# Estimates from a network trained on simulations for possibly hypothetical materials (not calculations)

ML-HSE06 run on CsCdAsBr6 (#149) finished: estimated band gap = 3.90 eV
ML-HSE06 run on Cs2PtSe2 (#71) finished: estimated band gap = 2.08 eV
ML-HSE06 run on NaZnGa3As2Te2 (P3m1) finished: estimated band gap = 0.68 eV
ML-HSE06 run on LaYTi8N10 (#225) finished: estimated band gap = 0.00 eV
ML-HSE06 run on BRu2Si (#63) finished: estimated band gap = 0.00 eV
an ML model of an optimally tuned hybrid run on GeAs2O7 (I212121) finished: estimated band gap = 6.14 eV
ML-HSE06 run on CuAl3SiAs5 (#3) finished: estimated band gap = 0.00 eV
ML-HSE06 run on La4CoSc3W4O24 (#1) finished: estimated band gap = 3.53 eV
ML-HSE06+D3 run on Li2SnSiS4 (#121) finished: estimated band gap = 2.41 eV
ML-HSE06 run on BaRuF6 (R-3m) finished: estimated band gap = 2.51 eV
ML-HSE06 run on Tl2Mg3PtO8 (#166) finished: estimated band gap = 2.15 eV
ML-G0W0 with spin-orbit coupling run on K2Te3O10 (C2/c) finished: estimated band gap = 3.79 eV
ML-HSE06 run on W7TiSb24S48 (#8) finished: estimated band gap = 1.10 eV
ML-HSE06 run on MgMn3Cr8S16 (#160) finished: estimated band gap = 2.00 eV
ML-G0W0 with spin-orbit coupling run on Si2O3(TeO3) (#157) finished: estimated band gap = 6.17 eV
ML-HSE06 run on Sr3Co2O6 (C2) finished: estimated band gap = 2.47 eV
ML-HSE06 run on BaAl2S4 (#66) finished: estimated band gap = 4.73 eV
ML-HSE06 run on Al4Sn2C5 (#19) finished: estimated band gap = 1.70 eV
ML-HSE06 run on GdAgBi2 (P4/nmm) finished: estimated band gap = 0.00 eV
ML-HSE06 run on C6H10Cl6O2 (#14) finished: estimated band gap = 5.72 eV
ML-HSE06 run on Sr8Y15Co6Te3S6 (Imm2) finished: estimated band gap = 0.00 eV
ML-HSE06 run on SbS2 (#12) finished: estimated band gap = 1.65 eV
ML-DD-r2SCANH with spin-orbit coupling run on BaZnSi2O6 (#15) finished: estimated band gap = 7.85 eV
ML-HSE06 run on Na3LiNp2O6 (P-1) finished: estimated band gap = 3.07 eV
ML-HSE06 run on NbTl3Ge4Te4Pt2O2 (#160) finished: estimated band gap = 0.27 eV
ML-DD-RSH-CAM with spin-orbit coupling run on KAsO3 (#2) finished: estimated band gap = 8.44 eV
ML-HSE06 run on Sr2TaO3N (Immm) finished: estimated band gap = 1.76 eV
ML-HSE06 run on C4H6BrLiN2 (#29) finished: estimated band gap = 5.94 eV
ML-HSE06 run on AmAsO4 (I41/a) finished: estimated band gap = 3.49 eV
ML-DD-RSH-CAM with spin-orbit coupling run on Li3InV2O8 (#212) finished: estimated band gap = 6.79 eV
ML-HSE06 run on SnH2PbXeBr2Cl8 (C2/c) finished: estimated band gap = 3.16 eV
ML-HSE06 run on C15H19CuN3O2 (P-1) finished: estimated band gap = 3.46 eV